These calculated values have been blurred a little, so none is exact

periclase (MgO), Sc on Mg's site next to a vacancy of Mg
functional: approximate HSE06
transition level below conduction band (0/-1): 5.83 eV